Learned estimates of DFT results for possibly hypothetical materials (not first-principles results):

ML-r²SCAN run on Rb₂Sm₄ZrTe₉O₂₈ (Cc, monoclinic) finished: G = 34 GPa